Compound	Space group	System	Functional	Result
AlMg$_3$O	Pm$\bar{3}$m	-	ML-DFT (r2SCAN)	reflectivity (450 nm) 61.1 %
AuGa$_3$	Pnma	-	ML-DFT (r2SCAN)	⟨ω$_{ph}$⟩ 115 cm^-1
AgIn$_5$S$_8$	F$\bar{4}$3m	-	ML-DFT (r2SCAN)	maximum d$_{33}$ over all directions 2.1 pC/N
Fe$_2$S$_6$Y	P4$_1$22	-	ML-r2SCAN+U	electronic DOS at the Fermi energy 0.266 per eV per atom
Sb$_2$SeSr$_4$(110) surface	Pbam	from the bulk band edges	ML-hybrid DFT (HSE06)	CBM depth below vacuum 1.78 eV
IrLa$_2$Pt	P2$_1$/m	-	ML-DFT (r2SCAN)	interband contribution to ε$_2$ at 1.5 eV 18.9
Be$_2$MgS$_3$	Imm2	-	ML-DFT (r2SCAN)	highest LO phonon frequency at Γ 621 cm^-1
KOPaS$_2$	P4/mmm	-	ML-r2SCAN+SOC	SOC-induced valence-band spin splitting 0.00 meV
FeMn$_3$PrPt$_6$Sn	P2$_1$/m	-	ML-DFT (r2SCAN)	ε$_1$ at 633 nm 0.1
B$_2$Ge$_4$Ni$_9$	I$\bar{4}$2m	-	ML-DFT (r2SCAN)	interband contribution to ε$_2$ at 1.5 eV 26.4
I4/mmm RbAgO(110) on P42/nmc HgI2(001)	-	-	ML-r2SCAN+rVV10 with HSE06 band edges	conduction band discontinuity ΔE$_c$ (positive if higher in RbAgO) 2.18 eV
C$_4$H$_3$ClO$_4$	P2$_1$/c	-	ML-r2SCAN+rVV10	ρ$_{calc}$ 1.95 g/cm3
Ca$_5$SrTl$_6$	Immm	-	ML-DFT (r2SCAN)	Debye sound velocity v$_D$ 1.88 km s⁻¹
ZnBeSe2	Cm	-	ML-DFT (r2SCAN)	energy spacing of the two uppermost valence bands 0.078 eV
P6$_3$/mmc BSb(0001) covered by F$\bar{4}$3m SiC(110)	-	-	ML-r2SCAN+rVV10	minimum distance across the interface d$_{min}$ 2.02 angstrom
C$_8$H$_{16}$InN$_6$S$_2$	C2/c	-	ML-r2SCAN+rVV10	estimated smallest same-k valence-to-conduction gap with SOC 4.18 eV